formula	symmetry	functional	result
ScTi2Ga2Ni2O	Pm	ML-DFT (r2SCAN)	ρ0λ along the best axis 17.3 ×10⁻¹⁶ Ω m²
rhombohedral Mo2SrRb2O8	R-3m	ML-DFT (r2SCAN)	glass limit of κ_lat 0.656 W/(m·K)
tetragonal W4TaSb	I4/mmm	ML-DFT (r2SCAN)	cohesive energy 7.05 eV/atom
NbCuSb	I4/mmm	ML-DFT (r2SCAN)	interband ε2 at 0.75 eV 27.6
Rb2PdTe3O12	R-3m	ML-DFT (r2SCAN)	spin-orbit-corrected cohesive energy E_coh 3.70 eV/atom
tetragonal Bi4Sn2Cu2Sr	P4/mmm	ML-DFT (r2SCAN)	spin polarization ratio at the Fermi level 3 %
orthorhombic LiTbBaSe3	Cmcm	ML-r²SCAN+rVV10 and r²SCAN	conduction-band polaron mass 0.69 m_0
orthorhombic CuYS2	Pnma	ML-DFT (r2SCAN)	absolute infrared intensity of the most intense band 518 km/mol